# Surrogate-model predictions for real and hypothetical materials (not first-principles results)

We ran ML-r2SCAN with HSE06's shift on amorphous GeTeSeS (atomic ratio Ge:Te:Se:S = 18:32:13:37) (remark: a learned potential made the glass; this method failed a lab check) and found that its estimated Tauc gap is 1.1 eV.
We ran ML-r2SCAN on the (100) facet of ErPd₅As in P4/mmm, #123 and found that its E_surf is 1.5 J/m².
We ran ML-r2SCAN on HfO₂ with a CoCr overlayer (remark: a learned potential made the glass) and found that its unrelaxed interfacial separation energy per unit area is 2.6 J/m².
When LaAuTe₂ in Pbcm, #57 is calculated with ML-r2SCAN+rVV10, the electron band mass is 0.5 m_e.
We ran ML-r2SCAN on SbSi on amorphous ZrO2 with 2 O/nm² between them (remark: a learned potential made the glass; this method failed a lab check) and found that its effective work function of the metal on the dielectric is 4.1 eV.
We ran ML-PBE0 on Mg6TiO8 in Fm-3m (remark: without LO-TO splitting) and found that its top zone-centre optical mode is 658 cm^-1.
When the (100) facet of BaTi₅O₁₁ in P2₁/c, #14 is calculated with ML-r2SCAN, the E_surf is 0.9 J/m².
We ran ML-r2SCAN on HfSb₂O₇ in Pa3̄, #205 and found that its bulk elastic modulus is 146 GPa.
We ran ML-PBEsol + spin-orbit coupling on Ti₂In₃SbAu₂ in R3m, #160 and found that its bulk resistivity at room temperature is 83 μΩ-cm.
We ran ML-HSE06 on a B dopant on a Si site in SiS₂ in P2₁/c, #14 (remark: further charges may be stable) and found that its acceptor ionization energy (1−/0) is 1.1 eV.
When the (104) facet of Sc₂Sr₂O in P4/nmm, #129 is calculated with ML-r2SCAN+rVV10, the E_surf is 0.7 J/m².
We ran ML-r2SCAN on the (112) facet of LaV₂Si₄ in Immm, #71 and found that its electron work function is 4.0 eV.
When Fe₂Co₅ in C2/m, #12 is calculated with ML-r2SCAN, the unscreened plasma frequency is 7.2 eV.
We ran ML-r2SCAN on the (101̄) facet of CsRb₂O in C2/c, #15 and found that its E_surf is 0.0 J/m².
When TiN(001) in contact with Ti-terminated Ti₅Si₃(101̄1) is calculated with ML-r2SCAN+rVV10 (remark: this method failed a lab check), the ideal work of separation (W_sep) is 2.2 J/m².
When the (010) surface of CuBFS in Cc is calculated with ML-r2SCAN, the ionization potential (IP) is 5.4 eV.
When the Ge–Ta exchange defect in Ta₃Ge in Pm3̄n, #223 (charge: 0) is calculated with ML-r2SCAN, the total energy change on exchanging the positions of two nearby atoms is 0.7 eV.
We ran ML-HSE06 on CuLaO₂ in P6₃/mmc, #194 and found that its high-frequency dielectric constant ε_∞ is 4.1.
When amorphous Si₁₈.₂La₁₀.₂Hf₆.₇O₆₅ is calculated with ML-r2SCAN with HSE06's shift (remark: a learned potential made the glass; this method failed a lab check), the estimated Tauc gap is 6.2 eV.
We ran ML-r2SCAN+rVV10 on the (221) facet of Ba₁₂Ca₃GaPd₈ in C2/m, #12 and found that its electron work function is 2.4 eV.
We ran ML-r2SCAN+rVV10 on amorphous Si50Sr50 oxynitride with 45% N (remark: a learned potential made the glass) and found that its density is 3.8 g/cm3.
When YTaO₄ in P2₁/c, #14 is calculated with ML-HSE06, the high-frequency dielectric constant ε_∞ is 4.3.
We ran ML-r2SCAN on Sr₆Y₂B₄O₁₅ in P1̄, #2 and found that its estimated band gap E_g is 4.9 eV.
We ran ML-HSE06 on the (10-10) surface of Na3P in P63/mmc (from the bulk band edges) and found that its ionization potential (IP) is 2.9 eV.
When LaZn₃AlTc₃O₁₂ in R3̄, #148 is calculated with ML-r2SCAN+U, the enthalpy of formation is -2.2 eV/atom.
We ran ML-r2SCAN on La₄Mn₂Al₁₈Ag₄Rh in Cmm2, #35 and found that its bulk elastic modulus is 87 GPa.
We ran ML-HSE06 on ordered ZnGa₀.₇₅Al₁.₂₅O₄ in P1, #1 and found that its estimated band gap E_g is 4.9 eV.
When an Au interstitial in AuAl₅S₈ in P2₁, #4 is calculated with ML-HSE06 (remark: further charges may be stable), the acceptor ionization energy (1−/0) is 2.2 eV.
When Mg₂CdO₃ in Cmcm, #63 is calculated with ML-HSE06, the enthalpy of formation is -2.1 eV/atom.
We ran ML-r2SCAN+rVV10 on the (110) surface of Sr3Mg2Zn6Hg3 in I212121 and found that its E_surf is 0.9 J/m².
We ran ML-r2SCAN with HSE06's shift on amorphous Al58Fr23In19 oxynitride with 34% N (remark: a learned potential made the glass; this method failed a lab check) and found that its estimated Tauc gap is 3.0 eV.
We ran ML-r2SCAN on AgPdF4 in P21/c (remark: without LO-TO splitting) and found that its top zone-centre optical mode is 512 cm^-1.